Output of a DFT surrogate for materials that may not exist (not simulated directly):

formula; symmetry; method; static k value
CdMg2S3; Cc, no. 9; ML-r²SCANh; 7
GaAlS3; Cc, no. 9; ML-r²SCAN; 8
RbSiS3; P2_1/c, no. 14; ML-r²SCAN; 7
Ba2Na3LiSn2O7; P321, no. 150; ML-r²SCAN; 12
LiVCl6; P2/c, no. 13; ML-r²SCAN+rVV10 and HSE06; 15
WSbF6; P1, no. 1; ML-r²SCAN+U and HSE06; 9
Sr2CaC6O6N6; P-1; ML-r²SCAN; 8
K2NaAlP2; Ibam, no. 72; ML-HSEsol; 10
LaV3O9; C2/c, no. 15; ML-r²SCAN; 9
ZrMoO5; C2/c, no. 15; ML-r²SCANh; 21
Li2CeMn2Ni18O24; I-4m2, no. 119; ML-r²SCAN+U and HSE06; 13
Ga5Fe3Ni5Ru2O20; P4_122, no. 91; ML-r²SCAN+U and HSE06; 12
La4NS3Cl3; P6_3mc, no. 186; ML-r²SCAN; 17
LuGaAg2O4; R-3m; ML-r²SCAN; 11
In2AlSbS3; Cm, no. 8; ML-r²SCAN and r²SCAN+rVV10; 12
Ac3NpP2BrO12; C2/c; ML-r²SCAN+U and HSE06; 14